At the ML-r²SCAN+D3 level, glassy As–Te–S (34 at.% As, 34 at.% Te and 32 at.% S) (remark: a learned potential made the glass) shows a formation energy of 0.03 eV per atom.
At the ML model of a learned potential level, amorphous Ta43Ti35La22 oxide shows a ρ_mass of 6.09 g/cm^3.
At the ML-r2SCAN level, Ti3Fe4OsPd in P-4m2 shows a compression modulus of 167 GPa.
According to ML-r2SCAN, the V3Sn/In2AsP(001) interface has a specific interfacial energy of 0.24 J/m^2.
At the ML-r2SCAN level, the (100) facet of La2TaNbO2P4 in Pmn2_1 shows a surface formation energy of 0.90 J/m^2.
At the ML-r²SCAN+rVV10 with HSE06 band edges level, CoAl(110) deposited on BiOCl(001) shows a φ_Bn of 0.03 eV.
At the ML-HSE06 + spin-orbit coupling level, the In0.6875Al0.3125As0.875Sb0.125/In0.625Al0.125Ga0.25As heterojunction on a (110) GaSb substrate (remark: this method failed a lab check) shows a valence band offset (In0.6875Al0.3125As0.875Sb0.125 relative to In0.625Al0.125Ga0.25As) of 0.00 eV.
At the ML-r²SCAN+rVV10 level, glassy Al-Si-Zr-O-N (cation ratio Al:Si:Zr = 67:21:12, N/(N+O) = 0.45) (remark: a learned potential made the glass) shows a formation energy of -2.31 eV per atom.
At the ML-r²SCAN+U on a learned potential's paths level, fluorine vacancy migration in MgPdF6 in R-3 (ion charge: -1, path: the easiest) shows an E_mig of 1.03 eV.
At the ML-r²SCAN and HSE06 level, BaAg2CuTa2O8 in P-1 shows a static ε_r of 31.7.
At the ML-r2SCAN level, TiCo7Pd3W in R3 shows an average linear thermal expansion coefficient at 300 K of 11.3 ppm/°C.
At the ML-r²SCAN+rVV10 level, the Nb(110)–1L HfS2 interface shows an unrelaxed separation energy per unit area of 2.47 J/m^2.